ML estimates for possibly hypothetical materials (not simulated directly)

Formula  Space group  Case  Method  Remark  Result
CaZrO3  Pnma  interstitial H  an ML model of the study of a defect (r²SCAN, against HSE06's band edges, with one trapped carrier's self-interaction removed)  further charges may be stable  formation energy of the defect with the Fermi level at mid-gap, under growth conditions that favour it 0.74 eV
GaHfMo3O8  P63mc  -  ML-r²SCAN+U  -  electron band mass 2.28 m₀